Machine-learning estimates, not calculations

Mg(0001) on HfSi(210) (FeB structure)
functional: ML-predicted r2SCAN+rVV10
remark: this method has passed no lab check, and failed one on pairs that react
work of separation: 1.98 J m-2

P6/mmm AlB₂ (10-11)/R-3c NdAlO₃ (10-14)
functional: ML-predicted r2SCAN+rVV10
remark: this method failed a lab check: work of separation
work of separation: 1.65 J m-2

Fm-3m Cu (111)/Pnnm Ti₂Se (100)
functional: ML-predicted r2SCAN+rVV10
work of separation: 2.75 J m-2

Pnma Sr₃SiO (100)/Fd-3m Gd₂Sn₂O₇ (110)
functional: ML-predicted r2SCAN+rVV10
work of separation: 1.37 J m-2

P4₂/mnm TaO₂ (100)/I4₁/a HfGeO₄ (001)
functional: ML-predicted r2SCAN+rVV10
remark: this method failed a lab check: work of separation
work of separation: 1.74 J m-2

Pnma Sr₂Sn (100)/P-1 HfZrO₄ (001) [baddeleyite (001)]
functional: ML-predicted r2SCAN+rVV10
work of separation: 1.11 J m-2

I-42d CuInSe2(101) on P63/mmc MnTe(0001)
functional: ML-predicted r2SCAN+rVV10
work of separation: 0.54 J m-2

Pnna BiTaO₄ (010)/P4₂/mnm SnO₂ (101)
functional: ML-predicted r2SCAN+rVV10
work of separation: 0.61 J m-2

Fm-3m Au (111)/Fd-3m YPt₂ (111)
functional: ML-predicted r2SCAN+rVV10
work of separation: 3.41 J m-2

CuZn (110)–C49-type TiSi₂ (001) interface
functional: ML-predicted r2SCAN+rVV10
remark: this method has passed no lab check, and failed one on pairs that react
work of separation: 2.56 J m-2

P42/mnm MoO2(100) on Pm-3m Ni3Si(110)
functional: ML-predicted r2SCAN+rVV10
work of separation: 2.19 J m-2

Pm-3n Nb₃Sn (110)/P6₃/mcm Ti₅Si₃ (10-10)
functional: ML-predicted r2SCAN+rVV10
work of separation: 4.57 J m-2

Fm-3m Au (111)/I4/mcm Zr₂Ni (110)
functional: ML-predicted r2SCAN+rVV10
work of separation: 3.76 J m-2

Fd-3m LaPt₂ (100)/Fm-3m Ir (111)
functional: ML-predicted r2SCAN+rVV10
work of separation: 3.47 J m-2